ML estimates.

ML-r²SCAN run on monoclinic SrSn5C6 (C2/m) finished: reflectivity at 650 nm = 37 %
ML-r²SCAN run on La3Ag2Ga3 (Cmcm) finished: second-order elastic constant C33 = 90 GPa
ML-r²SCAN run on trigonal Co2Zn2Si (P-3m1) finished: reflectivity at 650 nm = 52 %
ML-r2SCAN+U run on rhombohedral La2Mn5PbO13 (R3) finished: vibrational free energy at 50 K = 61 meV per atom
ML-r2SCAN+rVV10 run on triclinic K6Zn3Bi2At2Se6 (P-1) finished: E_CB2 − E_CB1 = 0.4 eV
ML-r²SCAN run on tetragonal Rh4Au5 (I4/mmm) finished: modulus of elasticity = 139 GPa
ML-r²SCAN run on Na3CdRh8O16 (Pm) finished: total density of states (TDOS) at EF = 0.29 per eV per atom
ML-r2SCAN+rVV10 run on tetragonal KCa2Br5 (I4/mcm) finished: highest longitudinal-optic mode frequency at the Brillouin zone centre = 240 1/cm
ML-r²SCAN run on orthorhombic Os2Fe3In3 (Immm) finished: vibrational free energy at 1000 K = -422 meV per atom
ML-r²SCAN run on orthorhombic MgSc8Ni4Ir2Pt9 (Cmmm) finished: product of resistivity and electron mean free path along the most favourable axis = 12 ×10⁻¹⁶ Ω m²
ML-r²SCAN run on hexagonal La3CrGeS7 (P63), at 300 K finished: thermal-conductivity-weighted median phonon group velocity = 2.5 km/s
ML-HSE06 run on monoclinic Fr2AlOHF5 (P21/c) finished: predicted minimum direct band gap = 7.0 eV
ML-r2SCAN+rVV10 run on monoclinic VTe3RhS (P2/m) finished: volume scaling exponent of the magnetic moment = 0.6
ML-r²SCAN run on orthorhombic Zr2BeN (Cmcm) finished: net magnetization = 0.00 Bohr magnetons per atom
ML-r2SCAN+rVV10 and r2SCAN run on orthorhombic Mg3HgS4 (Pmn21) finished: hole polaron effective mass = 2.6 mₑ
ML-r2SCAN and r2SCAN+rVV10 run on orthorhombic Ca2SrSbAs (Cmc21) finished: ε_ionic = 8